Surrogate-model predictions

ML-r2SCAN+rVV10 gives TiAl3 (101) [I4/mmm]/Co2MnSi (111) [Fm-3m] a W_sep of 4.59 J m-2.